Machine-learning estimates, not calculations

A complex of Nb substituting for Al and Ta replacing an Al atom in α-Al2O3 was studied in surrogate HSE06 (remark: shallow levels aren't counted), where its thermodynamic charge transition level (+3/+2) from the valence band equals 3.63 eV.